Machine-learning estimates, not calculations

| crystal | functional | work of separation [J/m²] |
|---|---|---|
| Al(110)/Ta(100) interface | ML-predicted r2SCAN+rVV10 | 3.82 |
| VH2(110)/Nb3Sn(100) interface | ML-predicted r2SCAN+rVV10 | 3.35 |